Properties predicted by machine learning (not calculations)

ML-DD-RSH-CAM run on SiC6N4H8F6 (space group Cmmm, No. 65), vacancy on the fluorine sublattice (V_{F}) (remark: further charges may be stable) finished: (+1/0) defect level above the top of the valence band = 4.41 eV